Al2AgLiSe4 [I-4, no. 82], (114) surface, from the bulk band edges / ML-hybrid DFT (HSE06) / E_vac − E_CBM: 3.61 eV
Tl2MnF6 [Fm-3m], (110) surface, from the bulk band edges / ML-hybrid DFT (HSE06) / E_vac − E_CBM: 4.96 eV
TaCrCa2O6 [Fm-3m, no. 225], (100) surface, from the bulk band edges / ML-r²SCAN+U / E_vac − E_CBM: 1.89 eV
Gd2Te4O15 [P-1], (01-1) surface, from the bulk band edges / ML-hybrid DFT (HSE06) / E_vac − E_CBM: 4.99 eV
Mg4TeSe2S [P-4m2, no. 115], (100) surface, from the bulk band edges / ML-hybrid DFT (HSE06) / E_vac − E_CBM: 3.24 eV
CaTa2O6 [Pbcn], (010) surface, from the bulk band edges / ML-hybrid DFT (HSE06) / E_vac − E_CBM: 2.97 eV
TiNiF6 [Fm-3m, no. 225], (110) surface, from the bulk band edges / ML-hybrid DFT (HSE06) / E_vac − E_CBM: 5.20 eV
C18H32MnN2O8Sc2 [P-1, no. 2], (111) surface, from the bulk band edges / ML-r²SCAN+rVV10 / E_vac − E_CBM: 2.14 eV
GdAlO4 [C2/c], (110) surface, from the bulk band edges / ML-hybrid DFT (HSE06) / E_vac − E_CBM: 0.98 eV
FrInAl4Se8 [F-43m], (110) surface, from the bulk band edges / ML-hybrid DFT (HSE06) / E_vac − E_CBM: 4.22 eV
Mg6VBi2PO14 [I41/a], (100) surface, from the bulk band edges / ML-r²SCAN+U / E_vac − E_CBM: 3.85 eV
LiAs3O8 [P21/c], (100) surface, from the bulk band edges / ML-hybrid DFT (HSE06) / E_vac − E_CBM: 6.30 eV
MgAg2GeS4 [I-42m, no. 121], (101) surface, from the bulk band edges / ML-hybrid DFT (HSE06) / E_vac − E_CBM: 4.25 eV
Fe32O35 [P1, no. 1], (111) surface, from the bulk band edges / ML-r²SCAN+U / E_vac − E_CBM: 3.35 eV
scandium(III) nitride (ScN) [Fm-3m, no. 225], (110) surface, from the bulk band edges / ML-DFT (r2SCAN) / E_vac − E_CBM: 3.23 eV
calcium titanium trioxide (CaTiO3) [Pm-3m, no. 221], (100) surface, from the bulk band edges / ML-DFT (r2SCAN) / E_vac − E_CBM: 3.02 eV
Bi3LaSe3O10 [P3, no. 143], (10-10) surface, from the bulk band edges / ML-DFT (r2SCAN) / E_vac − E_CBM: 2.67 eV
InLaSe3 [Pnma, no. 62], (101) surface, from the bulk band edges / ML-hybrid DFT (HSE06) / E_vac − E_CBM: 4.67 eV
Cd2Ge2As3P [C2, no. 5], (110) surface, from the bulk band edges / ML-hybrid DFT (HSE06) / E_vac − E_CBM: 4.40 eV
GaInCu2SeS3 [P1, no. 1], (111) surface, from the bulk band edges / ML-DFT (r2SCAN) / E_vac − E_CBM: 4.63 eV
CrY6Ge2S14 [P1, no. 1], (001) surface, from the bulk band edges / ML-hybrid DFT (HSE06) / E_vac − E_CBM: 3.58 eV
PdPr4O7 [C2/m, no. 12], (100) surface, from the bulk band edges / ML-hybrid DFT (HSE06) (remark: 4f levels left out) / E_vac − E_CBM: 2.87 eV
CuGeBr6 [P-1], (010) surface, from the bulk band edges / ML-hybrid DFT (HSE06) / E_vac − E_CBM: 5.71 eV
Ba4Ti5Ge4O22 [C2/m], (010) surface, from the bulk band edges / ML-DFT (r2SCAN) / E_vac − E_CBM: 3.96 eV